Task: estimate the ML-r²SCAN+rVV10 result for trigonal NbFeNiAs in P-3m1.
Answer: interband ε2 (1.25 eV) 31.1

Task: estimate the ML-DFT-r2SCAN result for monoclinic Nb2O5 in C2/c.
Answer: mean longitudinal polar phonon 85.7 meV

Q: What does ML-DFT-r2SCAN give for monoclinic Ca8IrBi2 in C2/m?
A: The estimated band gap with spin-orbit coupling is 0.00 eV.

Q: What does ML-DFT-r2SCAN give for hexagonal Nb4AsN3 in P63/mmc?
A: The unscreened plasma energy of free electrons is 3.46 eV.

Q: What does ML-r²SCAN+rVV10 give for rhombohedral Ag2TeCl6 in R-3?
A: The electron density of states mass is 4.5 m_e.

Q: What does ML-HSE06+D3 give for tetragonal Li2BeSiTe4 in I-42m?
A: The net magnetic moment is 0.000 μB/atom.

Q: What does ML-DFT-r2SCAN give for trigonal SrTaVO6 in P3?
A: The volume is 13.6 Å³/atom.

Task: estimate the ML-DFT-r2SCAN result for orthorhombic Mg3FeIr2Ga2Ge in Amm2.
Answer: elastic constant (C13) 76 GPa